Approximate values: calculated results with some random noise added.

For a system consisting of 1L-GeBi2Te4/1L-ZnPS3, the approximate r2SCAN+rVV10 with HSE06 band edges electron barrier from ZnPS3 into GeBi2Te4 is -1.29 eV.
With the approximate r2SCAN+rVV10 with HSE06 band edges functional, the electron barrier from ZrNCl into MoTe2 for 1L-MoTe2/1L-ZrNCl works out to 0.9 eV.
The approximate r2SCAN+rVV10 with HSE06 band edges value of the electron barrier from WS2 into PdS2 for 1L-PdS2/1L-WS2 is -0.37 eV.
This section concerns WSe2 on BiOI, whose electron barrier from BiOI into WSe2 in approximate r2SCAN+rVV10 with HSE06 band edges is about 1.55 eV.
The approximate r2SCAN+rVV10 with HSE06 band edges functional places the electron barrier from phosphorene into ZnPS3 for 1L-ZnPS3/1L-phosphorene at 0.54 eV.
The approximate r2SCAN+rVV10 with HSE06 band edges prediction for the electron barrier from ZrSe3 into Sb2Te3 of 1L-Sb2Te3/1L-ZrSe3 is about -0.28 eV.
In this work, the electron barrier from Bi2Te2S into GaSe for 1L-GaSe/1L-Bi2Te2S at the approximate r2SCAN+rVV10 with HSE06 band edges level is 2.01 eV.
As for 1L-GeBi2Te4/1L-SnS, the electron barrier from SnS into GeBi2Te4 with approximate r2SCAN+rVV10 with HSE06 band edges comes out at -1.55 eV.
The electron barrier from Bi2Te3 into MoSe2 that approximate r2SCAN+rVV10 with HSE06 band edges assigns to 1L-MoSe2/1L-Bi2Te3 is about 0.78 eV.
